Estimates, from a fitted model

Columns: ML-estimated bandgap [eV]; ML-estimated thermal conductivity λ [W/m·K]
TlGaGeS 0.9, 1.5
RbEuH3 (Pm-3m) 2.1, 3.1
MgAg2GeO4 2.4, 1.4
Pr2O2(SeO4) 4.2, 2.9
Hf3MgCo6P2O21 2.3, 3.3
SrSiB3N5 4.9, 7.8
Sr0.6Ba1.4V3O9 (P2_1/c) 2.7, 1.9
PrTeCl 1.7, 1.3
Na3TlSnTe4 1.2, 0.42
InP0.8Sb0.2 0.9, 9
Cs2MnSi2WSe8 1.7, 0.75
Rb6Dy21Se34Cl 1.8, 1.3
Na2Cd(SeO3)2 4.7, 1.5
TlSbSe1.85O0.15 1.0, 0.49
RbCu2Cl3 (Cmcm) 4.2, 0.38
CuAl0.14In0.86Se2 1.2, 3.0